Formula; Symmetry; Functional; Bulk modulus [GPa]
InAu₃Sr₄; Pmm2; ML-DFT-r2SCAN; 37.0
Co₉Cd₂Sc₄B₆N₅; Pmm2; ML-DFT-r2SCAN; 202
AuPd₉Nb₂; P4/mmm; ML-DFT-r2SCAN; 198
Mo3FePtC; P213; ML-DFT-r2SCAN; 267
InTlF₆; R-3; ML-r2SCAN+rVV10; 29.7
CsMnCO₃F; P-6c2; ML-r2SCAN+U; 48.9
Y3Bi2Sb; P-3m1; ML-r2SCAN+rVV10; 62
Nb₃Y₂Na₃O₁₂; Ia-3d; ML-DFT-r2SCAN; 62
ReOF₂; C2/m; ML-r2SCAN+rVV10; 71
HfLiRbS₃; Cmcm; ML-DFT-r2SCAN; 38.1
BaCoPO₄F; P2₁2₁2₁; ML-r2SCAN+U+rVV10; 85
In2BiTe; P4/mmm; ML-r2SCAN+rVV10; 50.0
Nb4MoGe2Si; I4/mcm; ML-DFT-r2SCAN; 204
ZrAg₃Se₄; I-42m; ML-r2SCAN+rVV10; 46.5
Sc₅CGa₄; P2₁2₁2₁; ML-DFT-r2SCAN; 87
Sr3InO; Pm-3m; ML-DFT-r2SCAN; 42.2